These calculated values have been blurred a little, so none is exact.

Result for hexagonal MoS2 (0001) grown on SrIn2P2 (0001), approximate r²SCAN+rVV10 with HSE06 band edges level, conduction offset (film less substrate): about 0.33 eV.
Modelling cubic ZnS (110) grown on K2PtS2 (011) with approximate r²SCAN+rVV10 with HSE06 band edges, one finds that the conduction offset (film less substrate) is -0.06 eV.
The conduction offset (film less substrate) obtained with approximate r²SCAN+rVV10 with HSE06 band edges for P21/c La2Si2O7(011) on P63/mmc WS2(0001) is about 5.04 eV.
For reference, the approximate r²SCAN+rVV10 with HSE06 band edges conduction offset (film less substrate) for hexagonal MoTe2 (0001) grown on LaYO3 (110) is about -4.40 eV.
Result for Pnma MoO3(100) on Fm-3m HfO2(110), approximate r²SCAN+rVV10 with HSE06 band edges level, conduction offset (film less substrate): -3.83 eV.
